# Approximate values from a learned model for known or invented materials

Crystal	Functional	Remark	Electron barrier [eV]
Zr2Cu on AlGaN2(0001)	ML-r2SCAN with HSE06 band edges	this method failed a lab check	1.40